Values estimated by a neural network for known or invented materials (not calculations):

| Compound | Symmetry | System | Theory | Remark | (0/-) level relative to the valence band maximum [eV] |
|---|---|---|---|---|---|
| orthorhombic As2Ba2Sb2Si | Fdd2 | antisite As on the Si sublattice | ML-HSE06 hybrid DFT | further charges may be stable | 0.70 |